Estimates, from a fitted model

For each compound: ML-estimated volume modulus [GPa]; ML-estimated enthalpy of formation ΔH_f [eV/atom]; ML-estimated linear thermal expansion coefficient [10⁻⁶/K]; ML-estimated Young's modulus [GPa]; ML-estimated volume per atom [Å^3]
CaAl2Si3N4O4 120, -2.36, 4.2, 167, 12.49
Dy2SrFe2O7 160, -2.93, 10, 192, 12.30
Sr3Eu3V5O20 90, -3.07, 6.8, 106, 14.12
Ba2DyMoS6 60, -1.79, 13, 72, 24.2
La4O5 120, -3.53, 13, 114, 17.25
Ir0.2Re1.8Ge 270, -0.05, 7.6, 266, 14.72
Ce9Fe5O5 73, -1.64, 13, 85, 19.78
FeLa2P2O7 100, -3.01, 10, 117, 13.47
Zr3C4 210, -0.77, 7.1, 343, 12.56
Ru3C2 320, 0.12, 7.8, 337, 10.62
O3Mo3N 190, -1.45, 7.1, 228, 11.54
Nb3N 230, -0.68, 6.7, 267, 14.59
Si2TlCuTe5 26, -0.22, 13, 31.9, 29.7
SbCr3 [P63/mmc] 110, -0.05, 13, 162, 14.61
Lu2BeO4 150, -3.60, 7.4, 187, 12.22
Lu0.94Al0.06NO4 80, -1.76, 15, 75, 12.14
MgN2O6 28, -0.97, 26, 36.8, 12.01
Bi1.58Sb0.42S3 35, -0.31, 17, 43.8, 25.1
Eu0.138Ba0.782Fe4Sb12.04 90, -0.21, 14, 124, 23.0
KNO6Se2 22, -0.87, 32, 30.5, 15.58
Cr2GeN 170, -0.40, 12, 212, 11.40
NbV2 [Fd-3m] 190, -0.09, 7.2, 109, 15.35
V2Sn3O8 59, -2.08, 11, 88, 14.05
La2B2 64, -0.38, 7.4, 100, 20.8
CoAu2O4 140, -0.50, 8, 128, 11.98
NdV9CoO19 160, -2.59, 10, 164, 10.92
Mg3AlN 75, -0.47, 15, 129, 15.62
Sr1.01Sn1.01Co0.004Fe0.006Si0.98O5 110, -2.83, 9, 137, 12.95
SbH10V3S3O11 26, -1.31, 21, 34.7, 11.40
Li3As7 30, -0.34, 17, 44.9, 21.6
Nb5Cu8Ge2B2 190, -0.31, 11, 243, 13.03
CuFe2Se3 38, -0.36, 12, 48.7, 21.0